Values estimated by a neural network for possibly hypothetical materials (not calculations).

Sr5Ga2Ni4Ge4B (P2/m) by ML-DFT-r2SCAN => interband part of Im ε(ω) at a photon energy of 0.5 eV 36.9
Rh$_{4}$Al$_{4}$Mo$_{3}$ (C2/m, #12) by ML-DFT-r2SCAN => interband part of Im ε(ω) at a photon energy of 0.5 eV 48